Machine-learning estimates, not calculations

compound  functional  work of interfacial separation [J/m^2]
hexagonal ZrNi3 (0001)/C11b TaNi2 (001)  ML-estimated r²SCAN+rVV10  4.3
tetragonal Cr5B3 (101)/monoclinic Pd7Se2 (10-1)  ML-estimated r²SCAN+rVV10  4.1